Estimates, from a fitted model

Parameter used for Ti₀.₁₇V₀.₈₃ — ML-estimated bulk modulus: 149 GPa
fwiw the ML-estimated band gap of Cs₄Sn₀.₅Ge₀.₅Te₄ is 1.67 electronvolts
In the case of AgIn₂.₈₅Sn₀.₁₅P₂Se₂, the room-temperature ML-estimated bandgap is 0.9 electronvolts.
We take the ML-estimated fundamental gap of RbPbBr0.2Cl2.8 to be 4.0 electron volts.